Output of a DFT surrogate for possibly hypothetical materials (not simulated directly):

ML-r2SCAN+U run on orthorhombic Ca2Ni11O13(011) surface [#71] finished: E_vac − E_VBM = 4.46 eV
ML-r2SCAN run on orthorhombic Y3InTe6(110) surface [#36] finished: E_vac − E_VBM = 5.27 eV
ML-r2SCAN+rVV10 run on monoclinic ordered OsTe1.5Se0.5(001) surface [#4] finished: E_vac − E_VBM = 4.92 eV
ML-r2SCAN run on orthorhombic LaGaTe3(010) surface [#36] finished: E_vac − E_VBM = 5.58 eV
ML-r2SCAN+rVV10 run on HgGa2Se4 [P4], (001) surface finished: E_vac − E_VBM = 5.85 eV
ML-r2SCAN run on orthorhombic BaCaBiSbO6(001) surface [#16] finished: E_vac − E_VBM = 4.39 eV
ML-r2SCAN run on orthorhombic zirconia(101) surface [#62] finished: E_vac − E_VBM = 7.31 eV
ML-r2SCAN+rVV10 run on trigonal MoAs2S2(0001) surface [#164] finished: E_vac − E_VBM = 5.34 eV
ML-r2SCAN run on orthorhombic K7O2(PO4) [#33], (100) surface plane finished: E_vac − E_VBM = 1.95 eV
ML-r2SCAN run on Zn3Si5Re4S6N10 [R3m], (11-20) surface finished: E_vac − E_VBM = 5.22 eV
ML-PBEsol run on monoclinic CsNbO2Cl2(010) surface [#7] finished: E_vac − E_VBM = 6.44 eV
ML-r2SCAN+rVV10 run on tetragonal SrSc2Te4(100) surface [#125] finished: E_vac − E_VBM = 5.29 eV